Surrogate-model predictions

Pm-3m CoAl(110) on Fm-3m CaF2(111)
functional: estimated r2SCAN+rVV10
remark: this method failed a lab check: work of separation
work of separation: 0.4 J/m²

orthorhombic Ba₅Sb₄(100)/cubic YNiBi(100)
functional: estimated r2SCAN+rVV10
work of separation: 1.4 J/m²

hexagonal Be(0001)/tetragonal Mo₅Si₃(110)
functional: estimated r2SCAN+rVV10
work of separation: 4 J/m²

monoclinic Pd₅B₂(100)/orthorhombic Cu₃Al(100)
functional: estimated r2SCAN+rVV10
work of separation: 3.2 J/m²